Surrogate-model predictions

ML-hybrid DFT (HSE06) run on baddeleyite-type hafnium(IV) oxide, complex formed by an interstitial chromium atom and hafnium-site calcium finished: pair binding energy (neutral defects, > 0 is attractive) = 5.62 eV